Output of a DFT surrogate (not calculations):

We ran ML-r2SCAN+rVV10 with HSE06 band edges on BaZnOS(010) grown on CaSe(100) and found that its band offset VBM(BaZnOS) − VBM(CaSe) is -0.9 eV.